ML-r²SCAN predicts that amorphous SiO2/HfO2 with an oxide layer of 50% Po and 50% Th (remark: a learned potential made the glass; this method failed a lab check; the HfO2 is largely crystalline) has a Vth change of -0.785 V. ML-r2SCAN+rVV10 with HSE06 band edges gives cubic Ca4Al6O13(100) grown on monoclinic TaON(11-1) a VBO (Ca4Al6O13 − TaON) of -0.65 eV. ML-r2SCAN on a learned potential's paths predicts that Ag migration by the vacancy mechanism in Ag [Fm-3m] (path: the easiest) has an activation energy for migration of 0.55 eV. ML-r²SCAN gives orthorhombic La20Y2As9Rh12Au3 [Immm, orthorhombic] an elastic shear modulus of 27.8 GPa. ML-r2SCAN+rVV10 gives amorphous Si74Mo26 oxynitride with 41% N (remark: a learned potential made the glass) a formation energy per atom (E_form) of -1.98 eV/atom. ML-r2SCAN with hybrid band edges gives the a-Ti0.7Nb0.3O2.15/Si interface (remark: a learned potential made the glass; this method failed a lab check) an electron barrier height of 0.14 eV. ML-r2SCAN+D3 predicts that amorphous Se0.67Sb0.2Si0.07Ge0.06 (remark: a learned potential made the glass) has a formation energy per atom (ΔEf) of -0.21 eV/atom. ML-r²SCAN predicts that V5Si3 on AlGaN2(000-1) has a specific interface energy γi of 2.10 J m⁻². ML-HSE gives V on Co's site in Cu2CoGeSe3S [Cm] (remark: further charges may be stable) a charge-state transition level (+1/0) referenced to the VBM of 0.80 eV. ML-r²SCAN gives cubic FeInRa2O6 [Fm-3m, cubic] a predicted band-gap energy of 0.23 eV. ML-r²SCAN predicts that RuZn3 on 3C-SiC(001) has a specific interface energy γi of 1.62 J m⁻². ML-HSE predicts that tetragonal ZrHf6ThO16 [P-42m, tetragonal] has an electronic dielectric constant of 4.41. ML-r2SCAN+rVV10 gives Pm-3m HfRu(111) on Pbam Ru5Si3(100) (remark: this method failed a lab check) an ideal work of separation of 5.40 J m⁻². ML-r2SCAN with HSE06 band edges predicts that a Pt-for-Zn substitution in tetragonal ordered ZnSe0.2S0.8 [I-4m2, tetragonal] (in the growth that favours it most) (remark: further charges may be stable) has a ΔHf (EF = E_VBM + Eg/2) of 1.92 eV. ML-r2SCAN+rVV10 predicts that NdZn3In7Hg3Pt5 [Cm] has a plasma energy of 4.50 eV. ML-r2SCAN+rVV10 with HSE06 band edges predicts that antisite Se on the Mg sublattice in hexagonal Mg3Te2Se [P63/mmc, hexagonal] (remark: further charges may be stable) has a charge-state transition level (+1/0) referenced to the VBM of 0.38 eV.